# Neural-network predictions for materials that may not exist

ML-r2SCAN+rVV10 shifted to the HSE06 gap run on C12H15BrO3S in C2, #5 finished: ideal solar conversion efficiency of a 0.5 micron thick PV cell without phonon-assisted absorption = 0.0 %
ML-r2SCAN+rVV10 shifted to the HSE06 gap run on Zn3CaTe2S2 in P-1, #2 finished: ideal solar conversion efficiency of a 0.5 micron thick PV cell without phonon-assisted absorption = 8.4 %
ML-r2SCAN+rVV10 shifted to the HSE06 gap run on Ga4Rb3Cs3As6 in P-1, #2 finished: ideal solar conversion efficiency of a 0.5 micron thick PV cell without phonon-assisted absorption = 25.5 %
ML-r2SCAN shifted to the HSE06 gap run on Ta3ScN6 in P21/m, #11 finished: ideal solar conversion efficiency of a 0.5 micron thick PV cell without phonon-assisted absorption = 23.4 %
ML-r2SCAN+U+rVV10 shifted to the HSE06 gap run on WSn2F8 in C2/m, #12 finished: ideal solar conversion efficiency of a 0.5 micron thick PV cell without phonon-assisted absorption = 2.0 %
ML-r2SCAN shifted to the HSE06 gap run on Ra2CsScO4 in P4/mmm finished: ideal solar conversion efficiency of a 0.5 micron thick PV cell without phonon-assisted absorption = 0.1 %
ML-r2SCAN shifted to the HSE06 gap run on Zn2P2O7 in C2/m, #12 finished: ideal solar conversion efficiency of a 0.5 micron thick PV cell without phonon-assisted absorption = 0.0 %
ML-r2SCAN shifted to the HSE06 gap run on Np3ZrRb2O12 in P-1, #2 finished: ideal solar conversion efficiency of a 0.5 micron thick PV cell without phonon-assisted absorption = 1.4 %
ML-r2SCAN shifted to the HSE06 gap run on Al2CaH8 in C2/m, #12 finished: ideal solar conversion efficiency of a 0.5 micron thick PV cell without phonon-assisted absorption = 0.0 %
ML-r2SCAN+rVV10 shifted to the HSE06 gap run on Mg2SrBaSi2S8 in P-1, #2 finished: ideal solar conversion efficiency of a 0.5 micron thick PV cell without phonon-assisted absorption = 0.0 %
ML-r2SCAN shifted to the HSE06 gap run on YK2SbSe4 in Imma, #74 finished: ideal solar conversion efficiency of a 0.5 micron thick PV cell without phonon-assisted absorption = 10.3 %
ML-r2SCAN shifted to the HSE06 gap run on CrNaSeS in R3m, #160 finished: ideal solar conversion efficiency of a 0.5 micron thick PV cell without phonon-assisted absorption = 10.1 %
ML-r2SCAN shifted to the HSE06 gap run on Ba4Cu2Sc2O9 in Fmmm finished: ideal solar conversion efficiency of a 0.5 micron thick PV cell without phonon-assisted absorption = 10.0 %
ML-r2SCAN shifted to the HSE06 gap run on NiCa2TeO6 in P3m1, #156 finished: ideal solar conversion efficiency of a 0.5 micron thick PV cell without phonon-assisted absorption = 0.0 %
ML-r2SCAN+U shifted to the HSE06 gap run on VNi23Mg12O36 in Cm, #8 finished: ideal solar conversion efficiency of a 0.5 micron thick PV cell without phonon-assisted absorption = 1.3 %
ML-r2SCAN+rVV10 shifted to the HSE06 gap run on SrMg2Sn2Se7 in P21/m finished: ideal solar conversion efficiency of a 0.5 micron thick PV cell without phonon-assisted absorption = 24.7 %
ML-r2SCAN+rVV10 shifted to the HSE06 gap run on C20H22CuCl4O8 in P-1, #2 finished: ideal solar conversion efficiency of a 0.5 micron thick PV cell without phonon-assisted absorption = 0.9 %
ML-r2SCAN+rVV10 shifted to the HSE06 gap run on ScAgBaTe3 in Cmcm, #63 finished: ideal solar conversion efficiency of a 0.5 micron thick PV cell without phonon-assisted absorption = 21.0 %
ML-r2SCAN+U shifted to the HSE06 gap run on HfMnO4 in Cccm, #66 finished: ideal solar conversion efficiency of a 0.5 micron thick PV cell without phonon-assisted absorption = 3.7 %
ML-r2SCAN+rVV10 shifted to the HSE06 gap run on Sr5TeSe4 in I4/m, #87 finished: ideal solar conversion efficiency of a 0.5 micron thick PV cell without phonon-assisted absorption = 1.2 %
ML-r2SCAN+rVV10 shifted to the HSE06 gap run on Zn2MgSrO4 in Pbca, #61 finished: ideal solar conversion efficiency of a 0.5 micron thick PV cell without phonon-assisted absorption = 0.5 %
ML-r2SCAN shifted to the HSE06 gap run on beta-YF3-type GdF3 finished: ideal solar conversion efficiency of a 0.5 micron thick PV cell without phonon-assisted absorption = 0.0 %
ML-r2SCAN+U shifted to the HSE06 gap run on Cu2Ti3NbSe6O24 in C2, #5 finished: ideal solar conversion efficiency of a 0.5 micron thick PV cell without phonon-assisted absorption = 16.5 %
ML-r2SCAN shifted to the HSE06 gap+SOC run on Sb2SrF8 in C2/m, #12 finished: ideal solar conversion efficiency of a 0.5 micron thick PV cell without phonon-assisted absorption = 0.0 %
ML-r2SCAN shifted to the HSE06 gap run on HfMgLi2O4 in P21/c, #14 finished: ideal solar conversion efficiency of a 0.5 micron thick PV cell without phonon-assisted absorption = 0.1 %
ML-r2SCAN+U+rVV10 shifted to the HSE06 gap run on NbRb2OCl5 in I4mm, #107 finished: ideal solar conversion efficiency of a 0.5 micron thick PV cell without phonon-assisted absorption = 0.4 %
ML-r2SCAN+rVV10 shifted to the HSE06 gap run on ThSb2Se6 in P42/m, #84 finished: ideal solar conversion efficiency of a 0.5 micron thick PV cell without phonon-assisted absorption = 19.7 %
ML-r2SCAN shifted to the HSE06 gap run on RuAgCsO4 in I-4, #82 finished: ideal solar conversion efficiency of a 0.5 micron thick PV cell without phonon-assisted absorption = 9.5 %
ML-r2SCAN shifted to the HSE06 gap run on InCa3N3 in P63/m, #176 finished: ideal solar conversion efficiency of a 0.5 micron thick PV cell without phonon-assisted absorption = 20.5 %
ML-r2SCAN shifted to the HSE06 gap run on Ca2NiGe2O7 in P-421m finished: ideal solar conversion efficiency of a 0.5 micron thick PV cell without phonon-assisted absorption = 0.1 %
ML-r2SCAN shifted to the HSE06 gap run on Ga3In2Cd3AlSe3S9 in P1, #1 finished: ideal solar conversion efficiency of a 0.5 micron thick PV cell without phonon-assisted absorption = 7.6 %
ML-r2SCAN+rVV10 shifted to the HSE06 gap run on TcTl2I2Cl4 in C2/m, #12 finished: ideal solar conversion efficiency of a 0.5 micron thick PV cell without phonon-assisted absorption = 13.5 %